Surrogate-model predictions

* VH2(110)/ZrN(100) stack: estimated r2SCAN+rVV10 work per unit area to separate the interface into two free surfaces 2.32 J m-2
* LaRh2(100)/InS(100) stack: estimated r2SCAN+rVV10 (remark: this method failed a lab check: work of separation) work per unit area to separate the interface into two free surfaces 2.2 J m-2
* Ni(111)–KMgF3(110) interface: estimated r2SCAN+rVV10 (remark: this method failed a lab check: a work of adhesion's change between two substrates) reversible work per unit area to separate the interface into two free surfaces 0.57 J m-2
* ScAl3(111)/Ti2O(0001) stack: estimated r2SCAN+rVV10 work per unit area to separate the interface into two free surfaces 3.86 J m-2
* I4/mmm Pr2O2Te(101) on P42/mnm TiO2(110): estimated r2SCAN+rVV10 work per unit area to separate the interface into two free surfaces 0.98 J m-2
* LaPd3(111)/MoP(0001) stack: estimated r2SCAN+rVV10 work per unit area to separate the interface into two free surfaces 3.12 J m-2
* GaAs(111)B/cubic CdS(111)A stack: estimated r2SCAN+rVV10 work per unit area to separate the interface into two free surfaces 1.57 J m-2
* Mo2GaC(10-12)/Ba2SnO4(001) stack: estimated r2SCAN+rVV10 (remark: this method failed a lab check: work of separation) work per unit area to separate the interface into two free surfaces 1.17 J m-2